Rough figures, taken from calculations and perturbed at random.

For a Σ17(410) boundary in tungsten whose interstice 1 is occupied by boron, the approximate r²SCAN energy of segregation per defect is -4.5 eV.
In the approximate r²SCAN description of interstitial lithium at the interface of germanium grown on (001)-oriented Si0.25Ge0.75 (1.59 x 10^14 cm^-2) (remark: the alloy is an ordered stand-in), the energy of an interstitial in bulk Si0.25Ge0.75 relative to the main interface site is -0.1 eV.
Our approximate HSE06 + SOC estimate of the conduction band step from GaAs0.5P0.375Sb0.125 to Al0.75Ga0.25As for the GaAs0.5P0.375Sb0.125/AlxGa1−xAs (x = 0.75) heterojunction grown on GaAs(001) is about 0.09 eV.
Approximate HSE | the C_Ga–N_i pair in GaN | E_b (neutral defects, positive means attraction) | 4.3 eV
